Predictions of a model fitted to DFT for materials that may not exist

We ran ML-r²SCAN+U shifted to the HSE06 gap on FrCoHP3O10 (#5) and found that its absorption coefficient at 589 nm from direct transitions is 0.0 per μm.